Within ML-r²SCAN+rVV10, C7H5KO5Se (space group P-1) is found to have an estimated band-gap energy of 2.90 eV.